Machine-learning estimates, not calculations

{"compound": "monoclinic HfO2", "space_group": "P21/c", "system": "Li on Hf's site next to Y on Hf's site", "method": "ML-HSE06", "remark": "shallow levels aren't counted", "transition level above valence band (-2/-4) [eV]": 2.13}
{"compound": "3C-SiC", "system": "Ni_Si bound to a nearest-neighbour Si vacancy in the -2 charge state", "method": "surrogate r2SCAN", "long-range migration barrier [eV]": 3.95}